Ag2CeCu2S4 (C2/m)
functional: ML-r²SCAN
electron effective mass: 25.9 m_e

BaF7VZn (P21/c)
functional: ML-r2SCAN+U
electron effective mass: 48 m_e

MgRuSe4 (Pna21)
functional: ML-r²SCAN
electron effective mass: 1.01 m_e

Cs2Hf2K3NaS20Sn (C2/m)
functional: ML-r2SCAN+rVV10
electron effective mass: 1.85 m_e